crystal; theory; shortest distance across [Å]
monoclinic Nb₂O₅(100) covered by orthorhombic YGe₃(021); ML-r²SCAN+rVV10; 2.04
orthorhombic KO(110) covered by cubic GdSb(100), lattice match 3; ML-r²SCAN+rVV10; 2.14
tetragonal SnO₂(101) covered by cubic BAs(111)B; ML-r²SCAN+rVV10; 1.37
orthorhombic AlInN₂(010) [wurtzite (10-10)] covered by cubic Pd₃Sn(111); ML-r²SCAN+rVV10; 2.15
trigonal SrMg₂Sb₂(0001) covered by orthorhombic Ag₂BaSnSe₄(010); ML-r²SCAN+rVV10; 2.56
cubic NbIr₃(111) covered by cubic TaN(100); ML-r²SCAN+rVV10; 2.46
hexagonal Zr₃Al₃C₅(0001) covered by orthorhombic BiTaO₄(010); ML-r²SCAN+rVV10; 1.83
tetragonal TiAl(101) covered by hexagonal LaGa₂(0001); ML-r²SCAN+rVV10; 2.75
cubic Ge(110) covered by orthorhombic BaB₂Se₆(001); ML-r²SCAN+rVV10; 2.48
InSe(0001) (P6₃/mmc) covered by rhombohedral AgInO₂(011̄2); ML-r²SCAN+rVV10; 2.98
cubic BaSnO₃(110) covered by tetragonal FePt(001); ML-r²SCAN+rVV10; 1.87
orthorhombic SrGd₂O₄(100) covered by triclinic HfZrO₄(110) [baddeleyite (110)]; ML-r²SCAN+rVV10; 2.04